monoclinic Rb₂ScPuSe₄ (#15); ML-r2SCAN meta-GGA; electronic band gap at the r2SCAN level without SOC: 0.82 eV
monoclinic CeGa₂Co₂₇Ni₆ (#10); ML-r2SCAN meta-GGA; DOS(E_F): 0.83 per eV per atom